Estimates, from a fitted model

# ML-estimated band gap [electronvolts]; ML-estimated T_m [K]
Cu₃Se₂Au: 0.93 1100
Bi₀.₂₅Cr₀.₇₅GeSe₃: 0.85 1100
OsC₄S₄: 2.65 690
CrGeTe₂O₈: 3.00 1300
HgCsRb₂O₆: 2.72 780
SnZnSrSe₄: 2.13 1200
In₂Ag₂Al₂O₃Cl₈: 3.53 680
In₄PrKSe₂S₆: 2.06 1200